CrSnTeO6 (P321), (01-11) surface
functional: ML-r2SCAN
ionization energy: 5.80 eV

Ga$_2$HfO$_5$ (011) surface (Pnma, No. 62)
functional: ML-r2SCAN
ionization energy: 7.33 eV

CsGdF$_4$ (001) surface (Cmcm, No. 63)
functional: ML-r2SCAN
ionization energy: 7.04 eV

Mg$_2$GeSe$_4$ (101) surface (I-42m, No. 121)
functional: ML-r2SCAN+rVV10
ionization energy: 6.15 eV

YCdAsSe (31-2) surface (C2/m, No. 12)
functional: ML-r2SCAN+rVV10
ionization energy: 4.88 eV

HfSnO$_4$ (010) surface (Pnc2, No. 30)
functional: ML-r2SCAN
ionization energy: 7.61 eV

Al4Si3GeTe2S4 (I-42d), (110) surface
functional: ML-r2SCAN
ionization energy: 5.37 eV

RbAgS$_4$ (001) surface (P2$_1$2$_1$2$_1$, No. 19)
functional: ML-r2SCAN+rVV10
ionization energy: 4.29 eV

Ba$_3$Ca$_5$Te$_8$ (10-17) surface (R-3m, No. 166)
functional: ML-r2SCAN+rVV10
ionization energy: 4.64 eV

NaTaO$_3$ (110) surface (Pmc2$_1$, No. 26)
functional: ML-r2SCAN+rVV10
ionization energy: 6.51 eV

La$_3$SnO$_6$ (01-12) surface (R-3, No. 148)
functional: ML-r2SCAN+rVV10
ionization energy: 3.70 eV

AlLaO3 (R-3c), (10-14) surface
functional: ML-r2SCAN
ionization energy: 6.50 eV

γ-Li$_3$VO$_4$ (210) surface
functional: ML-r2SCAN
ionization energy: 6.57 eV

BiCa2O2(AsO4) (Cm), (103) surface
functional: ML-r2SCAN+rVV10
ionization energy: 5.42 eV

Pr$_6$CuW$_2$O$_{13}$Cl$_5$ (001) surface (P-1, No. 2)
functional: ML-r2SCAN+rVV10
remark: 4f levels left out
ionization energy: 5.52 eV

SO3 (P212121), (101) surface
functional: ML-r2SCAN
ionization energy: 9.73 eV

PrAlO$_3$ (001) surface (Pnma, No. 62)
functional: ML-r2SCAN
remark: 4f levels left out
ionization energy: 6.48 eV

TlInTe$_2$ (112) surface (I4/mcm, No. 140)
functional: ML-r2SCAN+rVV10
ionization energy: 5.12 eV

TiSiO$_4$ (201) surface (Cmmm, No. 65)
functional: ML-r2SCAN
ionization energy: 7.64 eV

LaH2F (P-3m1), (0001) surface
functional: ML-r2SCAN+rVV10
ionization energy: 5.09 eV

ZnFe$_2$Mo$_2$O$_8$Cl$_2$ (111) surface (C2/m, No. 12)
functional: ML-r2SCAN
ionization energy: 4.86 eV

W$_3$Mo$_{22}$S$_{47}$ (10-10) surface (P31m, No. 157)
functional: ML-r2SCAN+rVV10
ionization energy: 5.07 eV

YRhS$_3$ (121) surface (Pnma, No. 62)
functional: ML-r2SCAN+rVV10
ionization energy: 5.48 eV

Na$_2$Sc$_2$TiS$_6$ (511) surface (C2/m, No. 12)
functional: ML-r2SCAN+rVV10
ionization energy: 5.76 eV